A machine-learned model estimated all of the following values to approximate the stated functional; they are not calculations or measurements. Some random noise has been added.

Density functional theory with ML-predicted HSE06 puts the pair binding energy (energy of the isolated neutral defects minus that of the neutral pair) for the 1NN complex of B substituting for Si with N on the Si sublattice in SiGe (F-43m) at 0.9 eV.
Note on the Pd_i defect bound to the Be4V complex in Ge: interstitial detachment energy (cost of moving the added interstitial far from the cluster, all species neutral) with ML-predicted HSE06 is 2.40 eV.
If ML-predicted HSE06 is used for an interstitial Sc atom added to a vacancy whose nearest neighbours include three In in silicon (remark: all defects neutral), the resulting incremental interstitial binding energy is 1.45 eV.
The ML-predicted HSE06 functional places the pair stabilization energy (energy saved by combining two neutral defects into a neutral complex) for the nearest-neighbour pair of an interstitial Mo atom and Zn on the Si sublattice in silicon at 2.27 eV.
Here the incremental binding energy (separate cluster and interstitial minus the combined complex, all neutral) for a monovacancy with three Be substituted in its first shell in germanium after capturing the B interstitial is given by ML-predicted HSE06 as 2.82 eV.
This section concerns a single In atom replacing Ge with the Sr-on-Ge substitution as its nearest neighbour in Ge (Fd-3m), whose neutral binding energy (referenced to the two isolated neutral defects, positive if pairing is favoured) in ML-predicted HSE06 is about 0.6 eV.
The predicted defect-defect binding energy for the C_Si substitutional defect as a nearest neighbour of one Mg atom in place of a host Ge atom in SiGe (remark: all defects neutral), using ML-predicted HSE06, is about 1.48 eV.
Within the ML-predicted HSE06 approximation, the interstitial trapping energy (energy before capture minus energy after, neutral charge states throughout) for the defect in Ge (Fd-3m) made by adding the C interstitial to a cluster of one P substituted next to a vacancy takes the value 3.71 eV.
Question: For a defect pair in Si (Fd-3m) with one Sc atom in an interstitial position next to substitutional Ti on the Si site (remark: all defects neutral), what is the pairwise binding energy in ML-predicted HSE06? Answer: about 1.5 eV.
Evaluating the pair binding energy (neutral charge states, negative if unbound) for the Al-on-Ge substitution next to one H atom in an interstitial position in germanium with ML-predicted HSE06 gives about 1.4 eV.
The ML-predicted HSE06 number for the pair binding energy of the nearest-neighbour pair of the Mg_Ge substitutional defect and a single Ge vacancy in germanium (remark: all defects neutral) is about 1.9 eV.
For an extra Fe atom between lattice sites as a nearest neighbour of the Nb_Si substitutional defect in silicon, the ML-predicted HSE06 pair binding energy (energy of the isolated neutral defects minus that of the neutral pair) is 1.6 eV.
